O6Se2Zr in P2_1/c by ML-HSE06 hybrid DFT => high-frequency dielectric constant ε∞ 3.34
Ga2NZr3 in P4_132 by ML-r2SCAN meta-GGA => Drude plasma frequency 2.07 eV
Ba2HfN5Re in Cmcm by ML-r2SCAN meta-GGA => electron band mass 0.84 m₀
AgInSe2 in I-42d by ML-r2SCAN+rVV10 => shear modulus of elasticity 12.2 GPa
CsNaPdTe2 in Imm2, H(i) defect by ML-HSE06 hybrid DFT (remark: further charges may be stable) => transition level ε(1+/0) measured from the VBM 0.79 eV
Cu2Ge2Sc3Te6 in Pmmn by ML-r2SCAN+rVV10 => predicted band gap 0.00 eV
amorphous Si27S50Ga23 by ML-HSE06 hybrid DFT (remark: a learned potential made the glass) => predicted band gap excluding tail states 2.68 eV
C12H14MnN2O2S2 in P-1 by ML-r2SCAN+rVV10 => E_f -0.21 eV atom⁻¹